{"formula": "amorphous Se67Si20P13", "xc": "ML-r2SCAN", "remark": "a learned potential made the glass", "static dielectric constant": 6.9}
{"formula": "amorphous Se57Pb43 oxide", "xc": "ML-r2SCAN", "remark": "a learned potential made the glass", "static dielectric constant": 15}